* InGaP$_2$(001) with a ScPd$_2$Ga overlayer: ML-r2SCAN with HSE06 band edges (remark: this method failed a lab check) n-type SBH 0.67 eV
* amorphous TiO$_2$-WO$_3$ (26 mol% WO$_3$, balance TiO$_2$): ML-r2SCAN (remark: a learned potential made the glass) DC dielectric constant 23.0
* B1 MgO(100)/stannite Cu$_2$CdGeS$_4$(110) interface: ML-r2SCAN+rVV10 (remark: this method failed a lab check) work of separation W$_{sep}$ 0.42 J/m²
* Li2U3O7(VO4)2 (P21/m): ML-r2SCAN rigidity modulus 25.5 GPa
* body-centered cubic tantalum metal, single manganese impurity atom: ML-r2SCAN solution energy referenced to the solute's elemental chemical potential 0.27 eV
* BaGeN$_2$ (P6$_3$/mmc, #194): ML-r2SCAN incompressibility 99 GPa
* amorphous Ge$_{23}$Si$_{11}$Te$_{66}$: ML-r2SCAN (remark: a learned potential made the glass) DC dielectric constant 19.7
* lithium phosphide (P6$_3$/mmc, #194): ML-r2SCAN (remark: without LO-TO splitting) highest-frequency Γ mode without LO–TO splitting 485 1/cm